We used a machine-learned model to estimate what the named method would give for every value below; these are not calculations or measurements. Some random noise has been added.

For a system consisting of Al(111) in contact with HfO2(101) (tetragonal zirconia structure) across an interface containing C at 13.4 atoms per nm² (remark: this method failed a lab check: a work of adhesion's change between two substrates), the ML-predicted r2SCAN+rVV10 relaxed separation work (lower of the values for leaving the impurity on the film or on the substrate) is 1.8 J/m².
Within the ML-predicted HSE06 approximation, the defect binding energy (pair and separate parts all uncharged, positive means bound) for a defect pair in SiGe, ordered as zinc blende (the real alloy is random) with an extra Hf atom between lattice sites next to the Cu-on-Si substitution takes the value 2.2 eV.
System: substitutional Ga at the interface of V3Ge (relaxed from COD 1538974) on Si(111) (remark: an idealized interface); functional: ML-predicted r2SCAN; minimum segregation energy (interface minus semiconductor interior, at the most favourable site): about -1.30 eV.
The dopant segregation energy (positive if the dopant prefers the semiconductor interior to every interface site) obtained with ML-predicted r2SCAN for a single Sn atom replacing Ge sitting between the amorphous TiZrO4 film and the Ge(001) surface (remark: an idealized interface; a learned potential made the glass) is -0.3 eV.
